| formula | space group | method | electrical resistivity at 300 K [μΩ-cm] |
|---|---|---|---|
| Ho3Cu2Pd2RhAu | No. 123 | ML-r²SCAN | 15.8 |
| RuGa3In4 | No. 229 | ML-GGA-PBEsol | 32.6 |
| CuTlAs | P4/nmm | ML-GGA-PBEsol | 33.1 |
| Fe2ZrAl | No. 225 | ML-r²SCAN | 63 |
| Cu5Zn4Al | No. 123 | ML-r²SCAN | 5.5 |
| IrPt4 | No. 166 | ML-r²SCAN | 13.6 |
| Ba2SrIn3 | No. 65 | ML-r²SCAN | 48 |
| YNi2Sn | No. 51 | ML-r²SCAN | 26.9 |
| CaMnAlAs2 | No. 8 | ML-r²SCAN | 87 |
| AuZn13 | No. 12 | ML-GGA-PBEsol | 9.5 |
| Y5IrS4 | I4/mmm | ML-r²SCAN | 44.0 |
| IrH2 | I4/mmm | ML-r²SCAN | 9.5 |
| Zr2TaBeB5 | No. 156 | ML-GGA-PBEsol | 7.7 |
| La5Ni2Pd5 | No. 12 | ML-GGA-PBEsol | 59 |
| Yb2Tl6As3S6 | No. 191 | ML-r²SCAN | 107 |
| PdVO4 | No. 109 | ML-r²SCAN | 68 |
| Y2B15Ge2 | No. 166 | ML-r²SCAN | 19.1 |
| Al5In24CoAg3Ru4 | No. 123 | ML-GGA-PBEsol | 38.8 |
| LaAu2 | No. 227 | ML-r²SCAN | 44.2 |
| Zr7ScGa8Hg8 | P-62c | ML-PBEsol with spin–orbit coupling | 84 |
| CaLaAu4 | No. 187 | ML-r²SCAN | 31.4 |
| YFe4Al8 | I4/mmm | ML-GGA-PBEsol | 23.5 |
| BaSiZn3 | No. 107 | ML-r²SCAN | 23.1 |
| FeNi6Sb | P4/mmm | ML-r²SCAN | 17.4 |
| Ti2V5O4N3 | No. 166 | ML-GGA-PBEsol | 71 |
| Mg3Pd | No. 185 | ML-r²SCAN | 11.8 |
| Ca2Ti3Si6Pd7 | No. 154 | ML-PBEsol with spin–orbit coupling | 131 |
| Gd3Ga | No. 221 | ML-GGA-PBEsol | 97 |
| Heusler YPd2Bi | - | ML-r²SCAN | 51 |
| Ca2PdFe2 | No. 139 | ML-r²SCAN | 27.5 |
| Pd5Sn2 | No. 72 | ML-r²SCAN | 14.9 |
| Co2NAl | No. 225 | ML-GGA-PBEsol | 19.5 |